Values estimated by a neural network:

ML-r²SCAN run on Os deposited on InGaAs2(001) finished: interface energy = 1.84 J/m²
ML-r2SCAN+rVV10 run on amorphous zinc germanium oxynitride (Zn0.56Ge0.44O1.102N0.226) (remark: a learned potential made the glass) finished: Young's modulus = 88 GPa
ML-r2SCAN with HSE06's shift run on amorphous Hf86Ge14 oxide (remark: a learned potential made the glass; this method failed a lab check) finished: predicted Tauc gap = 5.35 eV
ML-r²SCAN run on CoZn13 deposited on ZnO(0001) finished: interface energy = 0.88 J/m²
ML-r2SCAN+U+rVV10 run on ZnAs2F12 (space group P-1) finished: shear modulus = 18.7 GPa
an ML model of the study of a defect (r2SCAN, against HSE06's band edges, with one trapped carrier's self-interaction removed) run on NaSbO3 (space group R-3), Mg_i (remark: further charges may be stable) finished: defect's formation energy in mid-gap, under the growth that favours it = -0.22 eV
ML-r²SCAN run on Ag3In3SbP3S13 (space group Pmmn) finished: hole mass = 1.65 m_e
ML-r²SCAN run on Cu4AuErSi2 (space group R-3m) (remark: 4f levels left out) finished: predicted band gap = 0.00 eV
ML-r²SCAN run on Ir2MoZn2TiZr2 (space group P6_3/mmc) finished: predicted band gap = 0.00 eV
ML-r²SCAN run on Rh6VNb (space group P4/mmm) finished: shear modulus = 161 GPa
ML-r2SCAN+rVV10 run on K2S3(100) [Cmc2_1] on a BN(110) [F-43m] substrate, fit 2 (remark: this method failed a lab check) finished: work of separation = 0.48 J/m²
ML-r²SCAN run on BRhBrClO2 (space group Cmmm) finished: bulk modulus = 39.5 GPa